At the ML model of a dielectric-dependent hybrid with spin–orbit coupling level, the BaHfxTi1−xO3 (x = 0.25)/BaxPb1−xZrO3 (x = 0.5) interface, strained to La0.5Bi0.5ScO3 (001) (remark: this method failed a lab check) shows a conduction band discontinuity ΔE_c (positive if higher in Ba0.5Pb0.5ZrO3) of 1.29 eV.
At the ML model of a dielectric-dependent hybrid with spin–orbit coupling level, the KxNa1−xTaO3 (x = 0.5)/NaTaxSb1−xO3 (x = 0.5) interface, strained to LSAT (001) (remark: this method failed a lab check) shows a conduction band discontinuity ΔE_c (positive if higher in NaTa0.5Sb0.5O3) of 1.00 eV.
At the ML model of a dielectric-dependent hybrid with spin–orbit coupling level, the β-AlxIn1−xGaO3 (x = 0.75)/β-(AlxGa1−x)2O3 (x = 0.375) interface, strained to β-Al0.25In0.25Ga1.5O3 (010) (remark: this method failed a lab check) shows a conduction band discontinuity ΔE_c (positive if higher in β-Al0.75Ga1.25O3) of 0.22 eV.
According to an ML model of a dielectric-dependent hybrid with spin–orbit coupling, the BaTiO3/BaZrO3 interface, strained to PbZrO3 (001) (remark: this method failed a lab check) has a conduction band discontinuity ΔE_c (positive if higher in BaZrO3) of 1.57 eV.
According to an ML model of a dielectric-dependent hybrid with spin–orbit coupling, the β-Al0.5In0.25Ga1.25O3/β-AlInxGa1−xO3 (x = 0.5) interface, strained to β-Al0.25Ga1.75O3 (010) (remark: this method failed a lab check) has a conduction band discontinuity ΔE_c (positive if higher in β-AlIn0.5Ga0.5O3) of -0.21 eV.
According to an ML model of a dielectric-dependent hybrid with spin–orbit coupling, the KTaO3/AgTaO3 interface, strained to SrSnO3 (001) (remark: this method failed a lab check) has a conduction band discontinuity ΔE_c (positive if higher in AgTaO3) of 0.15 eV.
According to an ML model of a dielectric-dependent hybrid with spin–orbit coupling, the KxNa1−xNbO3 (x = 0.5)/Ba0.5Sr0.5Hf0.25Ti0.75O3 interface, strained to CaHfO3 (001) (remark: this method failed a lab check) has a conduction band discontinuity ΔE_c (positive if higher in Ba0.5Sr0.5Hf0.25Ti0.75O3) of 0.50 eV.
At the ML model of a dielectric-dependent hybrid with spin–orbit coupling level, Sr0.5Pb0.5SnO3/PbSn0.25Ti0.75O3 on SrTiO3(001) (remark: this method failed a lab check) shows a conduction band discontinuity ΔE_c (positive if higher in PbSn0.25Ti0.75O3) of -0.57 eV.
According to an ML model of a dielectric-dependent hybrid with spin–orbit coupling, the CaxPb1−xSnO3 (x = 0.5)/LaInxLu1−xO3 (x = 0.5) interface, strained to PbHfO3 (001) (remark: this method failed a lab check) has a conduction band discontinuity ΔE_c (positive if higher in LaIn0.5Lu0.5O3) of 2.53 eV.
At the ML model of a dielectric-dependent hybrid with spin–orbit coupling level, the PbHfO3/BaSnO3 interface, strained to AgNbO3 (001) (remark: this method failed a lab check) shows a conduction band discontinuity ΔE_c (positive if higher in BaSnO3) of -1.02 eV.
According to an ML model of a dielectric-dependent hybrid with spin–orbit coupling, the NaSbO3/CaSnO3 interface, strained to SrTiO3 (001) (remark: this method failed a lab check) has a conduction band discontinuity ΔE_c (positive if higher in CaSnO3) of 1.90 eV.
At the ML model of a dielectric-dependent hybrid with spin–orbit coupling level, the β-AlGaO3/β-Al0.25In0.25Ga1.5O3 interface, strained to β-Ga2O3 (001) (remark: this method failed a lab check) shows a conduction band discontinuity ΔE_c (positive if higher in β-Al0.25In0.25Ga1.5O3) of -0.89 eV.
According to an ML model of a dielectric-dependent hybrid with spin–orbit coupling, the β-AlxIn1−xGaO3 (x = 0.75)/β-Al1.25In0.5Ga0.25O3 interface, strained to β-Al0.25Ga1.75O3 (010) (remark: this method failed a lab check) has a conduction band discontinuity ΔE_c (positive if higher in β-Al1.25In0.5Ga0.25O3) of -0.14 eV.
At the ML model of a dielectric-dependent hybrid with spin–orbit coupling level, the PbZrxTi1−xO3 (x = 0.5)/LaGaO3 interface, strained to LaAl0.5Ga0.5O3 (001) (remark: this method failed a lab check) shows a conduction band discontinuity ΔE_c (positive if higher in LaGaO3) of 1.61 eV.
According to an ML model of a dielectric-dependent hybrid with spin–orbit coupling, the CaTiO3/NaSbO3 interface, strained to BiScO3 (001) (remark: this method failed a lab check) has a conduction band discontinuity ΔE_c (positive if higher in NaSbO3) of -1.58 eV.
According to an ML model of a dielectric-dependent hybrid with spin–orbit coupling, β-Al0.5Ga1.5O3/β-Al0.5In0.5GaO3 on β-AlIn0.5Ga0.5O3(−201) (remark: this method failed a lab check) has a conduction band discontinuity ΔE_c (positive if higher in β-Al0.5In0.5GaO3) of -0.13 eV.
At the ML model of a dielectric-dependent hybrid with spin–orbit coupling level, the KxNa1−xTaO3 (x = 0.5)/AgSbO3 interface, strained to Ca0.5Pb0.5Zr0.5Ge0.5O3 (001) (remark: this method failed a lab check) shows a conduction band discontinuity ΔE_c (positive if higher in AgSbO3) of -2.13 eV.
At the ML model of a dielectric-dependent hybrid with spin–orbit coupling level, the Ba0.5Pb0.5Zr0.25Hf0.75O3/NaTaxSb1−xO3 (x = 0.5) interface, strained to KNbO3 (001) (remark: this method failed a lab check) shows a conduction band discontinuity ΔE_c (positive if higher in NaTa0.5Sb0.5O3) of -0.09 eV.
At the ML model of a dielectric-dependent hybrid with spin–orbit coupling level, the SrTiO3/BaHfxSn1−xO3 (x = 0.5) interface, strained to LaInO3 (001) (remark: this method failed a lab check) shows a conduction band discontinuity ΔE_c (positive if higher in BaHf0.5Sn0.5O3) of 2.71 eV.
According to an ML model of a dielectric-dependent hybrid with spin–orbit coupling, LaAl0.75Ga0.25O3/Ca0.5Pb0.5HfO3 on Ba0.5Pb0.5TiO3(001) (remark: this method failed a lab check) has a conduction band discontinuity ΔE_c (positive if higher in Ca0.5Pb0.5HfO3) of -0.27 eV.
At the ML model of a dielectric-dependent hybrid with spin–orbit coupling level, the β-(AlxGa1−x)2O3 (x = 0.625)/β-Ga2O3 interface, strained to β-Al0.25Ga1.75O3 (010) (remark: this method failed a lab check) shows a conduction band discontinuity ΔE_c (positive if higher in β-Ga2O3) of -1.31 eV.
At the ML model of a dielectric-dependent hybrid with spin–orbit coupling level, the PbGeO3/BaxPb1−xSnO3 (x = 0.5) interface, strained to SrTiO3 (001) (remark: this method failed a lab check) shows a conduction band discontinuity ΔE_c (positive if higher in Ba0.5Pb0.5SnO3) of 1.72 eV.
According to an ML model of a dielectric-dependent hybrid with spin–orbit coupling, the SrxCa1−xTiO3 (x = 0.5)/CaHfO3 interface, strained to Ba0.5Pb0.5SnO3 (001) (remark: this method failed a lab check) has a conduction band discontinuity ΔE_c (positive if higher in CaHfO3) of 2.46 eV.
According to an ML model of a dielectric-dependent hybrid with spin–orbit coupling, the LaAlxSc1−xO3 (x = 0.5)/CaSnO3 interface, strained to KTaO3 (001) (remark: this method failed a lab check) has a conduction band discontinuity ΔE_c (positive if higher in CaSnO3) of -2.24 eV.